Predictions of a model fitted to DFT for possibly hypothetical materials (not simulated directly)

| Compound | Symmetry | System | Theory | Remark | Result |
|---|---|---|---|---|---|
| yttrium gold oxide Y3AuO | Cmcm | - | ML-r2SCAN+rVV10 | - | bulk modulus K 95 GPa |
| zinc iron fluoride ZnFe2F8 | P-4 | (101)-oriented surface, from the bulk band edges | ML-r2SCAN+U | - | ionization potential 10.2 eV |
| Bi3InTe4 | I4/mmm | - | ML-r2SCAN+rVV10 | without LO-TO splitting | top zone-centre optical mode 118 cm^-1 |
| Ta2B/AlGaN2(000-1) | - | - | ML-r2SCAN with HSE06 band edges | this method failed a lab check | Ec − EF at the interface 1.2 eV |